1. triclinic Nd₄MnSi₃O₁₃ (P1̄): ML-r2SCAN+U highest phonon frequency ω_max 1045 cm-1